Ca5Ga6O14 (Cmc21), Ni on Ga's site, in the growth that favours it most
functional: ML-r2SCAN with HSE06 band edges
remark: further charges may be stable
formation energy with Fermi level at valence band top (charge +2): -0.47 eV